Surrogate-model predictions for real and hypothetical materials:

Calculations on W11Ir [Immm] with ML-DFT-r2SCAN yield a lowest plasmon energy of 17.4 eV.
Calculations on Sc6B5Pt [Immm] with ML-DFT-r2SCAN yield a lowest plasmon energy of 15.6 eV.